Surrogate-model predictions

wurtzite gallium mononitride, Mn–Mn defect pair (MnGa–MnGa) / surrogate HSE06 (remark: shallow levels aren't counted) / transition level above valence band (0/-1) 1.69 eV
diamond cubic Si (Fd-3m), P on Si's site next to interstitial Cr / ML-estimated HSE06 (remark: shallow levels aren't counted) / transition level above valence band (+1/0) 1.11 eV
disilicon dinitride oxide (Cmc2_1), Se–Ba defect pair (SeO–BaSi) / estimated HSE06 (remark: shallow levels aren't counted) / transition level above valence band (+1/0) 1.63 eV
m-hafnium(IV) oxide, Cu–vacancy defect pair (Cu_i–V_O) / ML-estimated HSE06 (remark: shallow levels aren't counted) / transition level above valence band (+4/+3) 1.53 eV
ordered Hf0.5Zr0.5O2 (Pc), Li–vacancy defect pair (Li_i–V_Zr), alloy in an ordered configuration / ML-predicted HSE06 (remark: shallow levels aren't counted) / transition level above valence band (-1/-3) 1.7 eV
4H-SiC (P63mc), Bi on C's site next to vanadium (V, which isn't a vacancy) on Si's site / ML-estimated HSE06 (remark: shallow levels aren't counted) / transition level above valence band (+1/0) 1.55 eV
β-trisilicon tetranitride (P6_3/m), Sc–C defect pair (ScSi–CSi) / estimated HSE06 (remark: shallow levels aren't counted) / transition level above valence band (-1/-2) 4.54 eV
ZB indium monophosphide, Cu–S defect pair (Cu_i–S_P) / ML-estimated HSE06 (remark: shallow levels aren't counted) / transition level above valence band (+2/0) 1.31 eV
diamond (carbon), N–Mg defect pair (N_i–Mg_C) / ML-estimated HSE06 (remark: shallow levels aren't counted) / transition level above valence band (+1/0) 1.66 eV
molybdenite (moly disulfide) (P6_3/mmc), Se–As defect pair (SeS–AsMo) / ML-estimated HSE06 (remark: shallow levels aren't counted) / transition level above valence band (0/-1) 0.26 eV
indium gallium zinc oxide (P2/m), Y–Na defect pair (YIn–NaGa), alloy in an ordered configuration / estimated HSE06 (remark: shallow levels aren't counted) / transition level above valence band (-1/-2) 1.05 eV
alpha-quartz silicon(IV) oxide, H–vacancy defect pair (H_i–V_Si) / ML-estimated HSE06 (remark: shallow levels aren't counted) / transition level above valence band (-2/-3) 5.36 eV
cubic diindium trioxide, vacancy–Hf defect pair (VO–HfIn) / estimated HSE06 (remark: shallow levels aren't counted) / transition level above valence band (+3/+1) 2.38 eV
h-BN (P63/mmc), C on N's site next to Zn on B's site / ML-estimated HSE06 (remark: shallow levels aren't counted) / transition level above valence band (-1/-2) 3.95 eV
antiferrodistortive strontium titanium trioxide, La–C defect pair (LaSr–CTi) / surrogate HSE06 (remark: shallow levels aren't counted) / transition level above valence band (+2/+1) 0.47 eV
zinc-blende GaAs (F-43m), Ge on Ga's site next to a vacancy of Ga / estimated HSE06 (remark: shallow levels aren't counted) / transition level above valence band (-1/-2) 0.45 eV